According to ML-r²SCAN, ordered Li2CuMo1.5W0.5O8 (P-1) has an ε_inf of 3.98. According to ML-HSE06, on the structure from r²SCAN+U, CaOSeZn (C2/m) has an ε_inf of 4.65. At the ML-r²SCAN level, FO3ScTe (P-1) shows an ε_inf of 3.73. At the ML-r²SCAN level, the strontium hafnium oxide Sr2HfO4 (Pbam) shows an ε_inf of 3.74. According to ML-r²SCAN, Ag4TiSe4 (I-42m) has an ε_inf of 7.84. According to ML-r²SCAN, Al2Li2Mo3O16Te (P2) has an ε_elec from r2SCAN of 4.34. At the ML-PBEsol+U level, the strontium indium oxide Sr2In2O5 (C2/m) shows an ε_inf of 4.28. At the ML-HSE06 level, Ba2Si2Te (Fd-3m) shows an ε_inf of 7.01.